Values estimated by a neural network for real and hypothetical materials (not simulated directly):

La impurity in Mo at T = 550 K by ML-DFT-r2SCAN -> grain boundary segregation free energy -2.2 eV
(110) Bi2Sr4Te surface (space group I-42d) by ML-r2SCAN+rVV10 -> γ_surf 0.7 J/m2